Surrogate-model predictions

estimated r2SCAN+rVV10 predicts that trigonal Ti6O(0001) on top of cubic KHgF3(110) (remark: this method failed a lab check: work of separation) has a work of separation of 4.8 J/m². estimated r2SCAN+rVV10 gives cubic Pd(100) on top of rhombohedral LaAlO3(01-12) (remark: this method failed a lab check: work of separation) a work of separation of 1.6 J/m². estimated r2SCAN+rVV10 predicts that monoclinic NbAs2(10-1) on top of trigonal HfTe2(0001) has a work of separation of 0.4 J/m². estimated r2SCAN+rVV10 predicts that cubic CoGa(110) on top of tetragonal BaTe2(112) (remark: this method failed a lab check: work of separation) has a work of separation of 1.1 J/m². estimated r2SCAN+rVV10 gives orthorhombic PtGe(011) on top of cubic Tl2PtCl6(111) (remark: this method failed a lab check: work of separation) a work of separation of 0.6 J/m². estimated r2SCAN+rVV10 gives tetragonal MoO2(100) on top of tetragonal V3B2(201) a work of separation of 3.2 J/m². estimated r2SCAN+rVV10 gives P63/mmc Ru(10-11) on Cmcm BaPdS2(010) (remark: this method failed a lab check: work of separation) a work of separation of 2.1 J/m². estimated r2SCAN+rVV10 gives rhombohedral Ni3S2(10-11) on top of tetragonal BaTiO3(110) (remark: this method failed a lab check: work of separation) a work of separation of 1.1 J/m². estimated r2SCAN+rVV10 gives I4/mmm Hf3Te2(001) on I4/mmm TaNi2(001) a work of separation of 1.4 J/m². estimated r2SCAN+rVV10 gives cubic Au(100) on top of cubic NdSe(100) a work of separation of 2 J/m². estimated r2SCAN+rVV10 predicts that I4/mmm Y2BiO2(103) on Pm-3m TiRu(111) has a work of separation of 2.4 J/m². estimated r2SCAN+rVV10 predicts that rhombohedral Bi4Se3(0001) on top of rhombohedral SbI3(01-12) (remark: this method failed a lab check: work of separation) has a work of separation of 0.2 J/m². estimated r2SCAN+rVV10 predicts that Fm-3m Pb(111) on Fm-3m HgF2(111) (remark: this method failed a lab check: work of separation) has a work of separation of 1.4 J/m². estimated r2SCAN+rVV10 predicts that cubic Cu(111) on top of cubic AlSb(111)B (remark: this method failed a lab check: work of separation) has a work of separation of 1.7 J/m². estimated r2SCAN+rVV10 predicts that orthorhombic Ru5Si3(100) on top of W(110) (Im-3m) has a work of separation of 5.6 J/m². estimated r2SCAN+rVV10 predicts that Fd-3m LaRh2(110) on Fm-3m Au(111) has a work of separation of 3 J/m². estimated r2SCAN+rVV10 gives P3121 IrGe4(10-11) on Fm-3m Co2MnGa(110) a work of separation of 2.7 J/m². estimated r2SCAN+rVV10 predicts that cubic TiRe(111) on top of cubic ScPd3(110) has a work of separation of 4.5 J/m². estimated r2SCAN+rVV10 predicts that the tetragonal zirconia-structured ZrO2(001)/Hf(0001) interface (remark: this method failed a lab check: a work of adhesion's change between two substrates) has a work of separation of 2.6 J/m². estimated r2SCAN+rVV10 predicts that trigonal PtSe2(0001) on top of cubic Si(100) (remark: this method failed a lab check: work of separation) has a work of separation of 1 J/m². estimated r2SCAN+rVV10 predicts that orthorhombic Ta5B6(010) on top of cubic TbNiSb(110) (remark: this method failed a lab check: work of separation) has a work of separation of 3.2 J/m². estimated r2SCAN+rVV10 predicts that Pa-3 PdSb2(100) on Im-3m V(100) has a work of separation of 2.9 J/m². estimated r2SCAN+rVV10 gives Ce(111) on N-ended Ta2N(11−21) (ε-Fe2N structure) (remark: this method has passed no lab check, and failed one on pairs that react) a work of separation of 3.1 J/m². estimated r2SCAN+rVV10 gives tetragonal Ba2OTe(001) on top of rhombohedral GeTe(11-20) a work of separation of 0.4 J/m². estimated r2SCAN+rVV10 predicts that I41/amd Mo2N(001) on Immm Na2PtO2(010) (remark: this method failed a lab check: work of separation) has a work of separation of 2.1 J/m². estimated r2SCAN+rVV10 gives Fm-3m Ag(110) on Im-3m Ir3Ge7(110) a work of separation of 1.9 J/m². estimated r2SCAN+rVV10 predicts that cubic Ta(100) on top of cubic HoRh(110) has a work of separation of 3.6 J/m². estimated r2SCAN+rVV10 gives tetragonal Bi2OS2(001) on top of tetragonal Pb2ZrTiO6(110) [perovskite (100)] a work of separation of 1.2 J/m². estimated r2SCAN+rVV10 predicts that cubic RbF(100) on top of orthorhombic RuSb2(010) has a work of separation of 0.2 J/m². estimated r2SCAN+rVV10 gives cubic VTc(111) on top of hexagonal WSe2(0001) (remark: this method failed a lab check: work of separation) a work of separation of 1.2 J/m². estimated r2SCAN+rVV10 gives P63/mmc Zr2InN(0001) on P63mc MoN(11-20) a work of separation of 4.5 J/m². estimated r2SCAN+rVV10 predicts that P63/mmc PtSb(10-10) on Pm-3m YPt3(110) has a work of separation of 2.8 J/m².